* single-layer MoSSe (Se side down) contacted by MoSi2(110): ML-r2SCAN+rVV10 with HSE06 band edges (remark: this method failed a lab check) electron barrier 0.65 eV
* single-layer ZrS2 contacted by ZrSiTe: ML-r2SCAN+rVV10 with HSE06 band edges (remark: this method failed a lab check) electron barrier 0.29 eV
* single-layer WSi2N4 contacted by Pt3Sn(111): ML-r2SCAN+rVV10 with HSE06 band edges (remark: this method failed a lab check) electron barrier 1.56 eV
* single-layer GeSe contacted by VSe2: ML-r2SCAN+rVV10 with HSE06 band edges (remark: this method failed a lab check) electron barrier 1.68 eV
* single-layer GaTe contacted by Sn(101): ML-r2SCAN+rVV10 with HSE06 band edges (remark: this method failed a lab check) electron barrier 0.62 eV
* single-layer α-In2Se3 (tetrahedral In down) contacted by TiN(110): ML-r2SCAN+rVV10 with HSE06 band edges (remark: this method failed a lab check) electron barrier 0.26 eV
* single-layer GeSe contacted by Co(0001): ML-r2SCAN+rVV10 with HSE06 band edges (remark: this method failed a lab check) electron barrier 0.98 eV
* monolayer InSe on Re(0001): ML-r2SCAN+rVV10 with HSE06 band edges (remark: this method failed a lab check) electron barrier 0.68 eV
* single-layer SnS2 contacted by AuAl2(111): ML-r2SCAN+rVV10 with HSE06 band edges (remark: this method failed a lab check) electron barrier 0.35 eV
* single-layer ZrS3 contacted by CoSi2(110): ML-r2SCAN+rVV10 with HSE06 band edges (remark: this method failed a lab check) electron barrier 0.15 eV
* single-layer MoSi2N4 contacted by Td-MoTe2: ML-r2SCAN+rVV10 with HSE06 band edges (remark: this method failed a lab check) electron barrier 1.03 eV
* single-layer Bi2Se3 contacted by Au(110): ML-r2SCAN+rVV10 with HSE06 band edges (remark: this method failed a lab check) electron barrier -0.77 eV
* monolayer BiOBr on Au(110): ML-r2SCAN+rVV10 with HSE06 band edges (remark: this method failed a lab check) electron barrier -0.28 eV
* monolayer SnS on Ru(0001): ML-r2SCAN+rVV10 with HSE06 band edges (remark: this method failed a lab check) electron barrier 0.82 eV
* single-layer BiOCl contacted by Mo(110): ML-r2SCAN+rVV10 with HSE06 band edges (remark: this method failed a lab check) electron barrier -0.43 eV
* single-layer WSi2N4 contacted by IrO2(110): ML-r2SCAN+rVV10 with HSE06 band edges (remark: this method failed a lab check) electron barrier 2.16 eV
* single-layer PtTe2 contacted by Ru(10-11): ML-r2SCAN+rVV10 with HSE06 band edges (remark: this method failed a lab check) electron barrier 1.07 eV
* single-layer MoTe2 contacted by TaSe2: ML-r2SCAN+rVV10 with HSE06 band edges (remark: this method failed a lab check) electron barrier 1.37 eV
* single-layer GeSe contacted by Ru(10-10): ML-r2SCAN+rVV10 with HSE06 band edges (remark: this method failed a lab check) electron barrier 0.67 eV
* single-layer WSe2 contacted by Cu3Au(111): ML-r2SCAN+rVV10 with HSE06 band edges (remark: this method failed a lab check) electron barrier 0.73 eV
* monolayer GaS on ZrC(100): ML-r2SCAN+rVV10 with HSE06 band edges (remark: this method failed a lab check) electron barrier 0.35 eV
* single-layer WSe2 contacted by Fe(110): ML-r2SCAN+rVV10 with HSE06 band edges (remark: this method failed a lab check) electron barrier 0.79 eV
* single-layer BiOBr contacted by Pd(100): ML-r2SCAN+rVV10 with HSE06 band edges (remark: this method failed a lab check) electron barrier -0.23 eV
* single-layer ZrS3 contacted by Y(0001): ML-r2SCAN+rVV10 with HSE06 band edges (remark: this method failed a lab check) electron barrier -0.05 eV